Estimates, from a fitted model

For each compound: ML-estimated atomic volume [Å³]; ML-estimated Debye characteristic temperature [kelvin]; ML-estimated thermal conductivity [W/(m K)]; ML-estimated rigidity modulus [GPa]; ML-estimated hardness [gigapascals]
Sr₂HoNbO₆: 14.01 445 2.4 75 7.5
K₂Bi₄O₇: 18.93 199 1.6 18 2.25
ScSnB: 16.29 440 31 73 6.9
CsNbSb2O8: 16.41 330 2.3 41 5.6
Nb2C0.4B0.6S2: 15.51 372 14 58 7.6
MnRbZr₆I₁₄: 34.7 138 0.8 12 1.76
P2₁/c P₂Pb₀.₆Sr₀.₄O₆: 13.34 373 1.5 33 4.35
Mn₄Cl₆O: 21.6 238 1.5 14 1.33
Cs₃SiTe₃: 44.1 114 0.53 6.8 0.90
Co₀.₉₇Fe₀.₀₃N: 9.63 447 30 57 6.9
NaHo3CdSb4: 28.4 196 1.3 26 2.60
SrInTi₂: 24.7 244 4.7 27 2.70
NaLu₂Ag₃Se₅: 23.5 198 0.69 23 1.28
Cu₃Tl₂Se₂O₁₀: 14.47 246 1.3 20 2.76
Cu₂C₄PCl₅F₁₂: 16.71 172 1.1 4.7 1.63
SrTi0.8Na0.2TeS6: 23.8 239 0.9 16 1.86
P2₁/c Be₂Pb₃O₅: 15.54 233 2.6 24 3.65
Ba₂BN₂Br: 24.7 185 2.2 13 2.40
NaSbPbSe₃: 27.4 173 0.47 15 0.69
Yb₂Ni₁₂Sb₀.₇P₆.₃: 12.69 380 5.8 69 8.2
P3̄m1 Li₃YSb₂: 21.1 322 2.5 35 3.00